Output of a DFT surrogate for materials that may not exist (not simulated directly).

Crystal  Symmetry  System  Method  Remark  Result
TiRu(100)/Y2SiO5(10-1)  -  -  ML-r2SCAN+rVV10 with HSE06 band edges  this method failed a lab check  electron barrier height 1.7 eV
AlYSe4(1 1 0) slab  P4/nbm  -  ML-DFT (r2SCAN)  -  surface formation energy 0.3 J m-2
MnCuCdSnTe4  I-4  neutral Cd vacancy (V_Cd), Cd-rich  ML-r2SCAN+rVV10  -  defect formation energy 1.2 eV
LaY0.25Al0.75O3/Y0.5Bi0.5Al0.25Lu0.75O3 heterostructure, (001) orientation, at the in-plane lattice constant of KTa0.75Sb0.25O3  -  -  an ML model of a dielectric-dependent hybrid + SOC  this method failed a lab check  barrier height for holes going from LaAl0.75Y0.25O3 to Y0.5Bi0.5Al0.25Lu0.75O3 -1.0 eV
a-Al2O3-SiO2-GeO2 (molar ratio 35.1:54.1:10.8)  -  -  ML-DFT (r2SCAN)  a learned potential made the glass  total dielectric constant (electronic + ionic) 6.1
Y3RhGa3Si2  Pmm2  -  ML-DFT (r2SCAN)  -  formation energy per atom -0.9 eV atom⁻¹
Hf5Sc2W3N10  P-62m  neutral N vacancy (V_N), N-rich  ML-DFT (PBEsol)  -  defect formation energy 1.9 eV
Ir(001) bonded to V2C(110)  -  -  ML-r2SCAN+rVV10  this method failed a lab check  ideal work of separation 5.5 J m-2
V3GaO(1 0 1) slab  Pnma  -  ML-r2SCAN+rVV10  -  surface formation energy 2.0 J m-2
Na3ZrCl6  P2_1/c  -  ML-r2SCAN+U+rVV10  -  electron effective mass m* 12 mₑ
Na4Ga3Ge3O12(LaH4)  P-43n  at 300 K  ML-DFT (r2SCAN)  -  lattice thermal conductivity without isotope scattering 2.4 W/(m·K)
amorphous Sn59Mg27Ge14 oxide  -  -  ML-r2SCAN+rVV10  a learned potential made the glass  density 5.6 g/cm^3